All values below are estimates from a machine-learned model of what the named method would give, not calculations or measurements. Some random noise has been added.

The entry for an interstitial Pd atom at an interface site in the HfSi2/Ge(001) stack (remark: an idealized interface) records the ML-r2SCAN segregation energy per dopant atom as -2.1 eV.
This section concerns substitutional Mg sitting between the YGe (CrB type) film and the Si(111) surface (remark: an idealized interface), whose segregation energy (final minus initial energy as the dopant leaves the semiconductor interior for the best interface site) in ML-r2SCAN is -2.3 eV.
Modelling interstitial Cu placed at the Yb (fcc)-on-Si(110) interface (remark: an idealized interface) with ML-r2SCAN, one finds that the segregation energy per atom (most stable interface position minus a position inside the semiconductor) is -2.3 eV.
If ML-HSE06 is used for a single O atom replacing N as a nearest neighbour of a single S interstitial in BN (P63/mmc), the resulting pair dissociation energy (energy needed to split the neutral pair into isolated neutral defects) is about 4.44 eV.
ML-HSE06 | Pt at an interstitial site trapped by a cluster of four Al substituted next to a vacancy in Ge (Fd-3m) | trap binding energy (last interstitial only, all species neutral, positive if trapped) | 4.5 eV
In the ML-HSE06 description of the nearest-neighbour pair of Cu occupying one La site and an interstitial C atom in rhombohedral LaAlO3, the binding energy (drop in energy from two distant neutral defects to one neutral pair) is 3.8 eV.
For a pair of adjacent defects in silicon comprising Ta at a site normally held by Si and substitutional Hf, the neutral-state binding energy at the ML-HSE06 level of theory is about 2.5 eV.
